Values estimated by a neural network

KNa<sub>2</sub>Bi<sub>3</sub>P<sub>4</sub>O<sub>16</sub> (C2/c), O self-interstitial
functional: ML-HSE06
remark: further charges may be stable
donor level (+/0) above E<sub>v</sub>: 1.2 eV

Be13C5N2 (Amm2), B on C's site
functional: ML-HSE06
remark: further charges may be stable
donor level (+/0) above E<sub>v</sub>: 0.0 eV

Al<sub>4</sub>As<sub>3</sub>P (P2<sub>1</sub>), Sn atom occupying an Al lattice site
functional: ML-r2SCAN+rVV10 with HSE06 band edges
remark: further charges may be stable
donor level (+/0) above E<sub>v</sub>: 2.0 eV

RhSbSe (P2<sub>1</sub>3), Br atom occupying a Se lattice site
functional: ML-HSE06
remark: further charges may be stable
donor level (+/0) above E<sub>v</sub>: 1.1 eV

Cu<sub>2</sub>HgSiTe<sub>2</sub>Se<sub>2</sub> (C2), Mg atom occupying a Cu lattice site
functional: ML-r2SCAN+rVV10 with HSE06 band edges
remark: further charges may be stable
donor level (+/0) above E<sub>v</sub>: 0.8 eV

GeSe<sub>2</sub> (P4<sub>2</sub>/nmc), Sb atom occupying a Ge lattice site
functional: ML-r2SCAN+rVV10 with HSE06 band edges
remark: further charges may be stable
donor level (+/0) above E<sub>v</sub>: 0.7 eV

In<sub>3</sub>Ga<sub>3</sub>Te<sub>2</sub>Se<sub>2</sub>S<sub>2</sub> (Cm), S monovacancy
functional: ML-DD-RSH-CAM
remark: further charges may be stable
donor level (+/0) above E<sub>v</sub>: 0.5 eV

InPS<sub>4</sub> (I-4), Ni atom occupying a S lattice site
functional: ML-HSE06
remark: further charges may be stable
donor level (+/0) above E<sub>v</sub>: 1.0 eV

MgCd2S3 (Imm2), Tb on Cd's site
functional: ML-r2SCAN with HSE06 band edges
remark: further charges may be stable; 4f levels left out
donor level (+/0) above E<sub>v</sub>: 2.8 eV

NiLi2SiSe4 (I-42m), Tb on Ni's site
functional: ML-DD-RSH-CAM
remark: further charges may be stable; 4f levels left out
donor level (+/0) above E<sub>v</sub>: 2.1 eV

Sc<sub>2</sub>WO<sub>6</sub> (P2<sub>1</sub>2<sub>1</sub>2<sub>1</sub>), O self-interstitial
functional: ML-HSE06
remark: further charges may be stable
donor level (+/0) above E<sub>v</sub>: 1.6 eV

Pt<sub>2</sub>SnSe<sub>6</sub> (C2/m), Se-on-Sn antisite
functional: ML-DD-RSH-CAM
remark: further charges may be stable
donor level (+/0) above E<sub>v</sub>: 0.1 eV